Task: estimate the ML-r2SCAN+SOC result for triclinic C13H20BrClO4 [P-1].
Answer: conduction-electron spin splitting 0.0 meV

Q: What does ML-r2SCAN+SOC give for trigonal Ca6N3Cl2F [P-3m1]?
A: The conduction-electron spin splitting is 0.0 meV.

Task: estimate the ML-r2SCAN+SOC result for tetragonal RaCaIn2F10 [I4/mmm].
Answer: conduction-electron spin splitting 0.0 meV

Q: What does ML-r2SCAN+SOC give for triclinic C13H13F2PS5 [P-1]?
A: The conduction-electron spin splitting is 0.0 meV.

Q: What does ML-r2SCAN+SOC give for triclinic RbZn2F5 [P-1]?
A: The conduction-electron spin splitting is 0.0 meV.

Q: What does ML-r2SCAN+SOC give for monoclinic K2CeCu2S4 [C2/m]?
A: The conduction-electron spin splitting is 0.0 meV.

Q: What does ML-r2SCAN+SOC give for orthorhombic CaAl2Te4 [Cccm]?
A: The conduction-electron spin splitting is 0.0 meV.

Task: estimate the ML-r2SCAN+SOC result for tetragonal BaSr3Ti4O12 [P4/mmm].
Answer: conduction-electron spin splitting 0.0 meV